Estimates for ideal, clean interfaces

Al(001) on MoSi2(101) (molybdenum disilicide structure) / surrogate r2SCAN+rVV10 (remark: this method has passed no lab check, and failed one on pairs that react) / ideal work of separation (W$_{sep}$): 2.69 J m⁻²